| Formula | Symmetry | Functional | Remark | Result |
|---|---|---|---|---|
| non-crystalline Sn0.39Hf0.19As0.42 | - | ML-r2SCAN+rVV10 | a learned potential made the glass | Young's modulus E 53 GPa |
| Ba4YScTa2O12 | P-1 | ML-evGW0 | - | estimated E_gap 5.6 eV |